Surrogate-model predictions

wurtzite GaN, K on Ga's site next to Sn on Ga's site / ML-estimated HSE06 / binding energy of the complex formed via K_Ga(+1) + Sn_Ga(+1) → K_Ga–Sn_Ga(+2): -0.12 eV
bixbyite In2O3, substitutional S on the O sublattice paired with Sn at an In site / estimated HSE06 / complex binding energy, S_O(+6) + Sn_In(+1) → S_O–Sn_In(+7): -1.85 eV
polar orthorhombic HfO2, Ni on Hf's site next to a vacancy of O / estimated HSE06 / association energy for Ni_Hf(0) + v_O(+2) → Ni_Hf–v_O(+2): 1.1 eV
germanium, complex of phosphorus on the germanium site and a Cu_i interstitial / ML-estimated HSE06 / binding energy of the neutral pair: 0.12 eV
2H-MoS2 (space group P63/mmc), Si occupying one Mo site in the first coordination shell of substitutional Ti on the Mo site / surrogate HSE06 / binding energy (attraction positive) for Si_Mo(0) + Ti_Mo(0) → Si_Mo–Ti_Mo(0): 0.22 eV
rock-salt MgO, nearest-neighbor pair of an In atom occupying a Mg site and Br in place of one O atom / surrogate HSE06 / binding energy for all-neutral constituents: 0.83 eV
zinc-blende ZnS, nearest-neighbor pair of Re replacing a Zn atom and Lu in place of one Zn atom / estimated HSE06 / binding energy at E_F = mid-gap: -0.2 eV
wurtzite AlN, complex of the Zn-on-Al substitution and an interstitial Ni atom at nearest-neighbour separation / ML-predicted HSE06 / binding energy (attraction positive) for Zn_Al(-1) + Ni_i(+1) → Zn_Al–Ni_i(0): 0.97 eV
rutile GeO2, B in place of one Ge atom next to Mo on the Ge site / ML-estimated HSE06 / binding energy of the neutral pair: 3.21 eV
beta-Ga2O3 (space group C2/m), first-neighbour pair formed by La occupying one Ga site and an interstitial Ga atom / ML-estimated HSE06 / binding energy (positive if they attract) (La_Ga(0) + Ga_i(+3) → La_Ga–Ga_i(+3)): 0.37 eV
beta-Si3N4 (space group P63/m), Ca in place of one Si atom paired with La at a Si site / ML-HSE06 / stabilization energy of the pair in Ca_Si(-1) + La_Si(0) → Ca_Si–La_Si(-1): 1 eV
zinc-blende CdTe, Ge on Cd's site next to interstitial Fe / estimated HSE06 / E_B (neutral): 0.38 eV
cubic GaAs, aluminum at a gallium site paired with silicon replacing a gallium atom / ML-predicted HSE06 / neutral complex dissociation energy: -0.02 eV
HfZrO4 (space group Pc), complex of substitutional iron on the zirconium sublattice and lanthanum on the hafnium site, an ordered alloy / estimated HSE06 / binding energy of the pair in charge state -5: -0.19 eV
monoclinic ZrO2, Ta at a Zr site next to an extra, interstitial Be atom / ML-predicted HSE06 / complex binding energy, Ta_Zr(0) + Be_i(-2) → Ta_Zr–Be_i(-2): 0.48 eV
orthorhombic Si2N2O, P_Si substitution paired with S in place of one O atom / ML-estimated HSE06 / equilibrium binding energy at mid-gap: 0.5 eV